crystal  space group  case  method  remark  ε(0/+) − E_v [eV]
AgGa3As2Se2  P-4m2  Cr on Ga's site  ML-DD-RSH-CAM  further charges may be stable  0.0